Values estimated by a neural network for known or invented materials

Crystal & Method & Remark & Work of separation [J/m²] \\
\hline
LiF(110) with an AgMg(110) overlayer & ML-r2SCAN+rVV10 & this method failed a lab check & 0.57 \\
YAlO3(100) with a Ni(001) overlayer & ML-r2SCAN+rVV10 & this method failed a lab check & 1.74 \\